Estimates for ideal, clean interfaces

compound, functional, remark, work per unit area to separate the interface into two free surfaces [J/m2]
tetragonal FePt(100)/cubic HfB12(100), ML-estimated r2SCAN+rVV10, -, 4.7
Fm-3m BaO(100) on Cmc21 BaMgF4(010), ML-estimated r2SCAN+rVV10, -, 0.4
hexagonal PrBr3(10-10)/rhombohedral Bi2Te3(0001), ML-estimated r2SCAN+rVV10, -, 0.2
fcc Cu(100)/orthorhombic Rb2PtS2(013), ML-estimated r2SCAN+rVV10, this method failed a lab check: work of separation, 1.2
cubic LaPd3(110)/orthorhombic BaZnOS(010), ML-estimated r2SCAN+rVV10, this method failed a lab check: work of separation, 1.2
Fm-3m ZrB12(110) on P63/mmc Ti3AlC2(0001), ML-estimated r2SCAN+rVV10, -, 5.3
trigonal CaMg2Bi2(10-11)/trigonal MgBe2N2(10-11), ML-estimated r2SCAN+rVV10, -, 0.5
hexagonal LiPd(0001)/hexagonal Ni3N(11-21), ML-estimated r2SCAN+rVV10, -, 3.4